P-1 Ca2V2O7(001) on Fm-3m NiSi2(111) by ML-r2SCAN+rVV10 (remark: this method failed a lab check) → W_sep 1.0 J m⁻²
hexagonal MgTe(11-20)/monoclinic Ni3Sn4(001) junction, coincidence cell 2 by ML-r2SCAN+rVV10 (remark: this method failed a lab check) → W_sep 0.8 J m⁻²
columbite CaNb2O6(100)/tetragonal BaTiO3(100) junction by ML-r2SCAN+rVV10 (remark: this method failed a lab check) → W_sep 1.6 J m⁻²
B2 HoMg(100)/orthorhombic perovskite NaMgF3(010) junction by ML-r2SCAN+rVV10 (remark: this method failed a lab check) → W_sep 1.0 J m⁻²
monoclinic ScTaO4(110)/cubic PbTiO3(100) junction by ML-r2SCAN+rVV10 (remark: this method failed a lab check) → W_sep 1.6 J m⁻²
cubic Rb2Se(110)/cubic GaP(100) junction by ML-r2SCAN+rVV10 (remark: this method failed a lab check) → W_sep 0.7 J m⁻²
cubic Yb(110)/orthorhombic Sr3P4(010) junction by ML-r2SCAN+rVV10 (remark: this method failed a lab check) → W_sep 1.4 J m⁻²
cubic TiN(100)/ilmenite-type CaSnO3(01-12) junction, coincidence cell 2 by ML-r2SCAN+rVV10 (remark: this method failed a lab check) → W_sep 1.5 J m⁻²
cubic LiI(100)/orthorhombic SrN6(001) junction by ML-r2SCAN+rVV10 (remark: this method failed a lab check) → W_sep 0.4 J m⁻²
orthorhombic ZnGeN2(100)/cubic ZrRu(110) junction by ML-r2SCAN+rVV10 (remark: this method failed a lab check) → W_sep 3.4 J m⁻²
P63/mmc MoS2(0001) on P-6m2 MoC(11-20), fit 3 by ML-r2SCAN+rVV10 (remark: this method failed a lab check) → W_sep 1.1 J m⁻²
fcc Co(100)/orthorhombic Ca2Sn(001) junction by ML-r2SCAN+rVV10 (remark: this method failed a lab check) → W_sep 2.0 J m⁻²
fcc Pt(100)/trigonal Ho2O2Se(0001) junction by ML-r2SCAN+rVV10 (remark: this method failed a lab check) → W_sep 1.7 J m⁻²
tetragonal Sn(110)/β-ZrMo2O8(001) junction by ML-r2SCAN+rVV10 (remark: this method failed a lab check) → W_sep 0.5 J m⁻²
P63/mmc NbSe2(0001) on Fm-3m HfO2(110) by ML-r2SCAN+rVV10 (remark: this method failed a lab check) → W_sep 0.6 J m⁻²
I4/mmm TaNi2(001) on P42/mnm SnO2(100) by ML-r2SCAN+rVV10 (remark: this method failed a lab check) → W_sep 2.9 J m⁻²
rhombohedral NaBiO3(0001)/trigonal Li2ZrF6(10-11) junction by ML-r2SCAN+rVV10 (remark: this method failed a lab check) → W_sep 0.3 J m⁻²
orthorhombic Mg2SiO4(100)/orthorhombic BaB2Se6(001) junction by ML-r2SCAN+rVV10 (remark: this method failed a lab check) → W_sep 0.4 J m⁻²
hexagonal La(0001)/cubic LaSb(100) junction by ML-r2SCAN+rVV10 (remark: this method failed a lab check) → W_sep 1.5 J m⁻²
face-centered cubic Ag(100)/monoclinic Ga2O3(100) junction by ML-r2SCAN+rVV10 (remark: this method failed a lab check) → W_sep 0.8 J m⁻²
tetragonal Rb2CaH4(001)/hexagonal MgTe(11-20) junction by ML-r2SCAN+rVV10 (remark: this method failed a lab check) → W_sep 0.4 J m⁻²
cubic LiBr(100)/monoclinic ZnAs2(010) junction by ML-r2SCAN+rVV10 (remark: this method failed a lab check) → W_sep 0.3 J m⁻²
Pm-3m HoRh(110) on Fddd Sc2Se3(001) by ML-r2SCAN+rVV10 (remark: this method failed a lab check) → W_sep 1.6 J m⁻²
C2/c LuNbO4(010) on Cmcm SrSn(010) by ML-r2SCAN+rVV10 (remark: this method failed a lab check) → W_sep 0.9 J m⁻²